Properties predicted by machine learning for real and hypothetical materials (not calculations):

Crystal & Space group & Theory & Predicted bandgap [eV] \\
\hline
Ac3PtO6 & P2/m & ML-HSE & 1.6 \\
Cl3 Cs8 F3 O1 & R-3m & ML-HSE & 2.9 \\
Mg3Zn18Co6SiAg8 & P4/nmm & ML-HSE06 with spin-orbit coupling & 0.0 \\
C1 Cl3 Cs4 N1 O1 & I4mm & ML-DD-RSH-CAM with spin-orbit coupling & 8.0 \\
Al2 Li1 N1 O2 & P-1 & an ML model of an optimally tuned hybrid with spin-orbit coupling & 6.9 \\
MgTaCu3Te5 & P-1 & ML-GW (G0W0@r2SCAN) & 1.1 \\
LaInSe & Cmcm & ML-HSE & 0.0 \\
Ce2N2Se & I4/mmm & ML-HSE & 1.8 \\
Cd4 K1 P2 Sb1 & R-3m & ML-HSE & 0.2 \\
ordered Al0.75Ga0.25P & I-42m & an ML model of an optimally tuned hybrid with spin-orbit coupling & 2.5 \\
Ni1 O11 S3 Se1 & P-1 & ML-HSEsol & 4.8 \\
Al1 O8 Rb1 Si3 & P-1 & ML-HSE & 6.7 \\